{"formula": "BaLuF5", "sg": "P2_1", "xc": "ML-DFT-r2SCAN", "strongest infrared line's intensity [km/mol]": 259}
{"formula": "C14 LuRu2", "xc": "ML-DFT-r2SCAN", "elastic constant (C13) [GPa]": 156}
{"formula": "FeRh9Zn2", "sg": "P4/mmm", "xc": "ML-DFT-r2SCAN", "permittivity at 633 nm (ε1)": -24}
{"formula": "Ba6Sb3P", "sg": "P21/c", "xc": "ML-r2SCAN+rVV10", "elastic constant (C66) [GPa]": 10}
{"formula": "Pd8PtAl2", "sg": "C2/m", "xc": "ML-DFT-r2SCAN", "elastic constant (C12) [GPa]": 157}
{"formula": "Pu9Nb2Co3Pb3", "sg": "P4mm", "xc": "ML-DFT-r2SCAN", "formation energy with spin-orbit coupling [eV/atom]": -0.2}
{"formula": "Li4MoO2N2", "sg": "P-1", "xc": "ML-DFT-r2SCAN", "electron polaron mass [m_e]": 6}
{"formula": "PrGd3Te6", "sg": "Imm2", "case": "at 300 K", "xc": "ML-DFT-r2SCAN", "heat capacity weighted anharmonic linewidth percent of frequency": 1.5}